Machine-learning estimates, not calculations

4H-SiC, Cu_i-O_i complex / ML-HSE06 / binding energy (positive if they attract) (Cu_i(+1) + O_i(0) → Cu_i–O_i(+1)): 0.85 eV
monoclinic HfO2, Na occupying one Hf site as a nearest neighbour of the Hf vacancy / ML-estimated HSE06 / binding energy (positive if they attract) (Na_Hf(-1) + v_Hf(0) → Na_Hf–v_Hf(-1)): 1.46 eV
α-Al2O3, single Ti atom replacing Al adjacent to an extra K atom between lattice sites / ML-estimated HSE06 / pair binding energy (Ti_Al(-1) + K_i(-1) → Ti_Al–K_i(-2)): 0.63 eV
rock-salt MgO, C_Mg-Cu_i complex / ML-predicted HSE06 / binding energy (positive if they attract) (C_Mg(-2) + Cu_i(+1) → C_Mg–Cu_i(-1)): 3.71 eV
monoclinic ZrO2, nearest-neighbour pair of N at an interstitial site and the W_Zr substitutional defect / ML-HSE06 / charge-neutral pair binding energy: 2.14 eV
rutile GeO2, interstitial Co atom directly beside N occupying one O site / surrogate HSE06 / Fermi-level-dependent binding energy at the valence band's top: -1.17 eV
beta-Si3N4, nearest-neighbor pair of Sr substituting for Si and B in place of one Si atom / surrogate HSE06 / energy gain upon B_Si(-1) + Sr_Si(0) → B_Si–Sr_Si(-1): 1.27 eV
rhombohedral LaAlO3, hafnium at an aluminum site next to a nickel atom at an interstitial site / estimated HSE06 / binding energy with pair and constituents neutral: 0.27 eV
β-Ga2O3, nearest-neighbour pair of the Mg-on-Ga substitution and a single Na atom replacing Ga / surrogate HSE06 / association energy for Mg_Ga(-1) + Na_Ga(-2) → Mg_Ga–Na_Ga(-3): -0.87 eV
HfZrO4 (Pc), 1NN complex of Al substituting for Hf with a single S atom replacing O, an ordered alloy / ML-predicted HSE06 / binding energy (positive if they attract) (Fermi level at the conduction band's bottom): 0.97 eV
zinc-blende AlAs (F-43m), Ga_Al-V_As pair / surrogate HSE06 / binding energy (positive if they attract) (Ga_Al(0) + v_As(-1) → Ga_Al–v_As(-1)): 0.42 eV
w-AlN, 1NN complex of Ge at a site normally held by Al with the Sn-on-Al substitution / estimated HSE06 / energy released by the reaction Ge_Al(+1) + Sn_Al(-1) → Ge_Al–Sn_Al(0): 0.68 eV
α-quartz SiO2 (P3221), first-neighbour pair formed by the F interstitial and Y occupying one Si site / ML-predicted HSE06 / fixed-charge binding energy (q = +1): 1.87 eV
germanium, Zn_Ge-Ge_i pair / surrogate HSE06 / binding energy (Fermi level at the conduction band's bottom): 1.27 eV
bulk 2H-MoS2, nearest-neighbor pair of a Te atom occupying a S site and Sr on the Mo site / ML-HSE06 / binding energy evaluated at mid-gap: 0.15 eV
zinc-blende GaAs, Zr substituting for Ga with substitutional Zr on the Ga site as its nearest neighbour / ML-estimated HSE06 / pair binding energy (Zr_Ga(+1) + Zr_Ga(+1) → Zr_Ga–Zr_Ga(+2)): -0.25 eV
ZB InP, complex of an interstitial Co atom and Mg on the In sublattice at nearest-neighbour separation / estimated HSE06 / energy gain upon Mg_In(-1) + Co_i(+1) → Mg_In–Co_i(0): 0.52 eV
wurtzite ZnO (P63mc), Li_Zn substitution beside As substituting for O / surrogate HSE06 / Fermi-level-dependent binding energy at mid-gap: 0.83 eV
hexagonal GaN, Fe at an interstitial site adjacent to Sb at a site normally held by Ga / ML-predicted HSE06 / Fermi-level-dependent binding energy at the valence band's top: -2.04 eV
c-Si, interstitial H next to interstitial Na / ML-estimated HSE06 / binding energy (positive if they attract) (H_i(+1) + Na_i(+1) → H_i–Na_i(+2)): -0.32 eV
InGaZnO4 (P2/m), Ga on Zn's site next to interstitial Co, an ordered alloy / ML-predicted HSE06 / neutral binding energy: -0.5 eV